Estimates, from a fitted model

# ML-estimated melting point [kelvins]; ML-estimated bulk modulus [gigapascals]; ML-estimated formation enthalpy [eV/atom]; ML-estimated Debye temperature [K]; ML-estimated volume per atom [Å³]
Li₂HfHgS₄: 1231 42.1 -1.25 210 21.7
CaSn₅: 728 45.7 -0.32 190 27.1
LaSBr: 1506 48.1 -2.46 220 28.2
Cs₁.₇₁Li₀.₂₉: 302 2.27 -0.02 46 96.4
Sr₀.₉₆Y₀.₀₄Ga₂: 1307 46.9 -0.47 280 25.7
Li₂Mn₃S₄: 1436 47.7 -1.19 320 19.05
Br₃Eu: 879 23.8 -2.03 150 30.1
FePb₂S₄: 1025 33.8 -0.47 190 23.6
Cs₉Al₃Sb₂Cl₄F₂₄: 834 18.9 -3.01 190 20.6
Ca₂GaGeN: 1364 65 -0.78 380 20.2
Rb3NdF6: 1257 31.3 -3.50 220 21.4
TaAuO4: 1452 109 -1.81 300 12.77
PtSnS: 1493 144 -0.67 310 19.06
AlCo2: 1591 166 -0.32 470 11.69
RuSi₂: 1839 199 -0.50 600 13.81
Co₃In₂Se₂: 1150 85 -0.28 280 17.02
I2O7: 465 28.2 -0.14 270 14.39
BiPSe₃ (#14): 823 32.0 -0.22 170 26.6
YPd: 1695 92 -0.86 240 21.6
KCu₂Br₃: 614 17.0 -1.03 140 27.2
MnSiIr: 1695 169 -0.58 350 14.01
Hf₅Bi₃: 1873 99 -0.41 180 23.2
KSiSeN: 1008 33.8 -1.09 260 21.5
MoC: 2913 351 -0.19 760 10.25
K₃GaP₂: 997 22.6 -0.57 230 30.2
Sr2F5: 1173 70 -3.76 350 14.68
Sb6S14Pb5 (P21/m): 920 31.8 -0.38 190 25.1
B₈Te: 2297 143 -0.15 830 9.91
LaSmO₃: 2512 136 -3.78 390 15.78
Pr₂Mg₄W₂O₁₁: 1920 149 -2.93 470 11.64
ZnSe₆O₁₃: 685 33.8 -0.94 270 14.18
Ni3Pb2O2: 1114 75 -0.64 200 14.86